Compound	Theory	Remark	Valence band offset E_v(first layer) − E_v(second layer) [eV]
PbTi0.5Ge0.5O3/PbZrO3 on Ba0.5Pb0.5Zr0.5Ge0.5O3(001)	an ML model of a dielectric-dependent hybrid + SOC	this method failed a lab check	-0.03
β-Al1.5Ga0.5O3/β-Al0.5In0.25Ga1.25O3 heterojunction, pseudomorphic on β-Al0.25Ga1.75O3(−201)	an ML model of a dielectric-dependent hybrid + SOC	this method failed a lab check	-0.53
β-In0.5Ga1.5O3/β-In0.25Ga1.75O3 heterojunction, pseudomorphic on β-AlIn0.25Ga0.75O3(010)	an ML model of a dielectric-dependent hybrid + SOC	this method failed a lab check	0.09
BaHf0.5Ti0.5O3/LaGa0.5Sc0.5O3 heterojunction, pseudomorphic on KTa0.75Nb0.25O3(001)	an ML model of a dielectric-dependent hybrid + SOC	this method failed a lab check	-0.09
Ba0.5Sr0.5Zr0.5Ti0.5O3/KNbO3 on LaScO3(001)	an ML model of a dielectric-dependent hybrid + SOC	this method failed a lab check	-0.30
BiGa0.75Sc0.25O3/BaTiO3 on Sr0.5Pb0.5Zr0.25Ge0.75O3(001)	an ML model of a dielectric-dependent hybrid + SOC	this method failed a lab check	0.70
K0.5Na0.5TaO3/LaGaO3 heterojunction, pseudomorphic on KTaO3(001)	an ML model of a dielectric-dependent hybrid + SOC	this method failed a lab check	-0.08
LaScO3/Sr0.5Pb0.5TiO3 on Ba0.5Pb0.5TiO3(001)	an ML model of a dielectric-dependent hybrid + SOC	this method failed a lab check	-0.95
β-Al1.5Ga0.5O3/β-Al0.75Ga1.25O3 heterojunction, pseudomorphic on β-Al0.5Ga1.5O3(001)	an ML model of a dielectric-dependent hybrid + SOC	this method failed a lab check	-0.22
β-AlGaO3/β-Ga2O3 heterojunction, pseudomorphic on β-AlIn0.5Ga0.5O3(−201)	an ML model of a dielectric-dependent hybrid + SOC	this method failed a lab check	-0.15
SrZr0.25Hf0.75O3/SrHfO3 heterojunction, pseudomorphic on SrTiO3(001)	an ML model of a dielectric-dependent hybrid + SOC	this method failed a lab check	0.02
BiGaO3/CaTiO3 heterojunction, pseudomorphic on GdScO3(001)	an ML model of a dielectric-dependent hybrid + SOC	this method failed a lab check	0.81
β-Al0.75Ga1.25O3/β-Al0.25In0.25Ga1.5O3 heterojunction, pseudomorphic on β-AlIn0.25Ga0.75O3(010)	an ML model of a dielectric-dependent hybrid + SOC	this method failed a lab check	-0.01
Ca0.5Pb0.5ZrO3/Ba0.5Pb0.5HfO3 heterojunction, pseudomorphic on NdScO3(001)	an ML model of a dielectric-dependent hybrid + SOC	this method failed a lab check	0.61
LaSc0.75Y0.25O3/YLuO3 heterojunction, pseudomorphic on Sr0.5Pb0.5TiO3(001)	an ML model of a dielectric-dependent hybrid + SOC	this method failed a lab check	-0.34
PbSn0.5Ti0.5O3/SrHf0.75Ti0.25O3 heterojunction, pseudomorphic on KTa0.25Nb0.75O3(001)	an ML model of a dielectric-dependent hybrid + SOC	this method failed a lab check	1.08